These calculated values have been blurred a little, so none is exact

3C-SiC in F-43m, O on C's site next to interstitial H
functional: approximate DFT-HSE06
transition level ε(+3/+1) measured from the VBM: 0.46 eV

β-Ga2O3 in C2/m, N on O's site next to Sn on Ga's site
functional: approximate DFT-HSE06
binding energy (Fermi level at the host's own trapped hole's level, positive if bound): -2.75 eV

gallium(III) nitride, F–H defect pair (F_i–H_i)
functional: approximate DFT-HSE06
remark: F_i–H_i can rearrange into a lower defect; F_i can rearrange into a lower defect
binding energy (neutral defects, positive if bound): 3.73 eV

germanium, As–H defect pair (As_Ge–H_i)
functional: approximate DFT-HSE06
binding energy (As_Ge^{•} + H_i′ → (As_Ge–H_i)^{×}, positive if bound): 0.99 eV

wurtzite AlN in P63mc, C on N's site next to C on N's site
functional: approximate DFT-HSE06
binding energy (Fermi level at the conduction band minimum, positive if bound): -0.32 eV

zircon-type ZrSiO4, La–Y defect pair (LaZr–YZr)
functional: approximate DFT-HSE06
transition level ε(0/-1) measured from the VBM: 0.75 eV

α-quartz germanium oxide, interstitial Li diffusion, singly positive
functional: approximate DFT-HSE06
migration barrier along [0 0 1]: 0.23 eV

monoclinic hafnium dioxide, N–F defect pair (N_O–F_i)
functional: approximate DFT-HSE06
remark: N_O–F_i(+2) can rearrange into a lower defect; the host may rearrange around N_O–F_i(+2); N_O–F_i(0) can rearrange into a lower defect; N_O–F_i can rearrange into a lower defect
transition level ε(+2/0) measured from the VBM: 2.07 eV

diamond cubic Si in Fd-3m, Ga on Si's site next to interstitial H
functional: approximate DFT-HSE06
binding energy (Ga_Si′ + H_i^{•} → (Ga_Si–H_i)^{×}, positive if bound): 1.27 eV

monoclinic zirconium oxide, La–H defect pair (La_Zr–H_i)
functional: approximate DFT-HSE06
remark: the host may rearrange around La_Zr–H_i(+2); the host may rearrange around La_Zr(+1)
binding energy (La_Zr^{•} + H_i^{•} → (La_Zr–H_i)^{••}, positive if bound): 0.58 eV

cubic diamond (carbon), As–C defect pair (As_C–C_i)
functional: approximate DFT-HSE06
transition level ε(+2/+1) measured from the VBM: -0.35 eV

alpha-Al2O3 in R-3c, C on Al's site next to Zr on Al's site
functional: approximate DFT-HSE06
binding energy (C_Al^{•} + Zr_Al^{•} → (C_Al–Zr_Al)^{••}, positive if bound): 0.95 eV

zinc(II) selenide, N–N defect pair (NSe–NSe)
functional: approximate DFT-HSE06
binding energy (N_Se′ + N_Se′ + 5 h⁺ → (N_Se–N_Se)^{•••}, positive if bound): 3.44 eV

fluorite-type calcium fluoride, interstitial La diffusion, triply positive
functional: approximate DFT-r2SCAN
E_mig for 3D diffusion: 3.24 eV

alpha-quartz silicon dioxide in #154, Ga–Ga defect pair (GaSi–GaSi)
functional: approximate DFT-HSE06
binding energy (Fermi level at the conduction band minimum, positive if bound): -0.72 eV

bixbyite In2O3 in Ia-3, Al on In's site next to Al on In's site
functional: approximate DFT-HSE06
binding energy (Al_In^{×} + Al_In^{×} → (Al_In–Al_In)^{×}, positive if bound): -0.54 eV